Source of all values: a machine-learned model estimating the named method's output, not calculations or measurements. Some random noise has been added.

Estimated r2SCAN puts the segregation energy (negative when the best interface site is more stable than a site inside the semiconductor) for one Zn atom in an interstitial position located at the Si(110)/Ta boundary (remark: an idealized interface) at -2.5 eV.
The estimated r2SCAN data give the interface segregation energy for the HfGe/SiGe(001) interface with the N-on-Si substitution (remark: an idealized interface) as -3.9 eV.
The table lists the estimated r2SCAN minimum segregation energy (interface minus semiconductor interior, at the most favourable site) for As substituting for Si at the plane of contact between Sn and Si(111) (remark: an idealized interface) as -0.9 eV.
Within estimated r2SCAN, the interfacial segregation energy for one Sb atom in place of a host Si atom at the interface of Si(111) with an overlayer of TaB2 (AlB2 type) (remark: an idealized interface) comes to -0.9 eV.
The entry for interstitial H where Rh2Ge (Co2Si type) meets Ge(111) (remark: an idealized interface) records the estimated r2SCAN best-site segregation energy (interface minus semiconductor interior) as -1.4 eV.
[estimated r2SCAN] The interface segregation energy for substitutional Te on the Si site at the interface that Si(111) forms with Mo3P (relaxed from COD 4333614) (remark: an idealized interface) is -1.6 eV.
We report the estimated r2SCAN segregation energy per atom (most stable interface position minus a position inside the semiconductor) for an interstitial Cl atom at the buried interface of Ga-covered Si(001) (remark: an idealized interface) as -4.27 eV.
